Approximate values from a learned model:

β-Al₀.₅Ga₁.₅O₃/β-Al₀.₇₅In₀.₅Ga₀.₇₅O₃, strained to β-Al₀.₂₅Ga₁.₇₅O₃ (001); an ML model of a dielectric-dependent hybrid with spin–orbit coupling (remark: this method failed a lab check); valence band discontinuity ΔEv (positive if higher in β-Al₀.₅Ga₁.₅O₃) -0.13 eV
CuGaO₂(01-12) [R-3m]/PbTe(100) [Fm-3m] heterostructure; ML-r²SCAN+rVV10 with HSE06 band edges; valence band discontinuity ΔEv (positive if higher in CuGaO₂) -0.82 eV
Ni₆ZrSi (#123); ML-r2SCAN; predicted band-gap energy 0.00 eV
Tl₂CdSnS₄(103) slab (#121); ML-r2SCAN; surface energy 0.26 J/m2
FeGe₃(010) slab (#2); ML-r2SCAN; surface energy 0.84 J/m2
monolayer WSi2N4 on CoSi2(110); ML-r²SCAN+rVV10; Wad (unrelaxed) 0.35 J/m2
AgNbO₃/PbTiO₃, strained to NdGaO₃ (001); an ML model of a dielectric-dependent hybrid with spin–orbit coupling (remark: this method failed a lab check); valence band discontinuity ΔEv (positive if higher in AgNbO₃) -0.22 eV
Na₄WSe₄S (#2); ML-r2SCAN; average electron effective mass 1.55 mₑ
Cccm SrGa2Te4(010) on P42/mnm SnO2(100), fit 3; ML-r²SCAN+rVV10 with HSE06 band edges; valence band discontinuity ΔEv (positive if higher in SrGa₂Te₄) 3.41 eV
GaS(0001) [P6₃/mmc]/SiO₂(100) [P4₁2₁2] heterostructure, fit 2; ML-r²SCAN+rVV10 with HSE06 band edges; valence band discontinuity ΔEv (positive if higher in GaS) 2.76 eV
Cs₄La₄Ta₇TcO₂₈ (#8); ML-G0W0 with spin-orbit coupling; predicted band-gap energy 2.24 eV
Ba₃GaHO₄ (#62); ML-r2SCAN; ε_inf 3.82
Si₀.₅₆Ca₀.₂₂Sc₀.₂₂OxNy glass (N/(N+O) = 0.29); ML-r²SCAN+rVV10 (remark: a learned potential made the glass); Young's modulus E 108 GPa
Ga₇Sb₂₀Se₅₈Si₁₅ glass; ML-HSE06 (remark: a learned potential made the glass); predicted electronic gap not counting tail states 2.25 eV
Ho₂Mg₇Ti₂In₈Rh₃ (#119); ML-r2SCAN; K0 76 GPa
SrPtSb3 (I4mm); ML-r2SCAN (remark: without LO-TO splitting); top zone-centre optical mode 180 cm-1